Predictions of a model fitted to DFT for materials that may not exist

SbP2H6O6 (Immm) / ML-r2SCAN+U / hole mass: 3 m_e
YMgCuTe8Se13 (P1) / ML-r2SCAN+rVV10 / hole mass: 1.3 m_e
Sr4GaNbO8 (P21/c) / ML-DFT-r2SCAN / hole mass: 8 m_e
CsBr2F (P4/mmm) / ML-r2SCAN+rVV10 / hole mass: 1.9 m_e
TlSc5O8 (Pc) / ML-r2SCAN+rVV10 / hole mass: 3.1 m_e
Ag2HfF6 (R-3m) / ML-r2SCAN+U+rVV10 / hole mass: 12 m_e
Y(OH)2Br (P2_1/m) / ML-r2SCAN+rVV10 / hole mass: 1.3 m_e
GdAuS2 (P2_1/c) / ML-DFT-r2SCAN / hole mass: 0.7 m_e
AgLiThTe3 (P-1) / ML-r2SCAN+rVV10 / hole mass: 0.8 m_e
Ca3Zn(SeO3)4 (I41/a) / ML-DFT-r2SCAN / hole mass: 10 m_e
Y8O10(O2)F2 (P6_322) / ML-DFT-r2SCAN / hole mass: 3 m_e
Sc6USbCl3O13 (P63/m) / ML-DFT-r2SCAN / hole mass: 2.1 m_e
C12H16NiSe8 (P1) / ML-r2SCAN+rVV10 / hole mass: 2.0 m_e
Mo3SeCl7 (P3m1) / ML-r2SCAN+U+rVV10 / hole mass: 6 m_e
Na(H2S)(SeH) (C2/m) / ML-r2SCAN+rVV10 / hole mass: 2.2 m_e
Mg2SeS (Pnma) / ML-r2SCAN+rVV10 / hole mass: 1.2 m_e